Surrogate-model predictions

Task: estimate the estimated HSE06 result for a complex of substitutional aluminum on the hafnium sublattice and rhenium at a hafnium site in o-HfO2 (Pca21).
Answer: neutral binding energy 3.19 eV